According to ML-DFT-r2SCAN, CoNi2B8As8Rh [No. 31] has an E_form of -0.09 eV/atom. At the ML-r2SCAN+rVV10 level, amorphous Ge8Sb36Se56 (at.%) (remark: a learned potential made the glass) shows a Young's modulus (Y) of 19.5 GPa. According to ML-r2SCAN+rVV10, a (10-10) slab of RaMg2As2 [No. 164] (from the bulk band edges) has an IP of 2.89 eV. At the ML-DFT-HSE06 level, Hg2GeO4 [No. 148] (remark: without LO-TO splitting) shows a highest optical phonon frequency at Γ of 828 cm-1.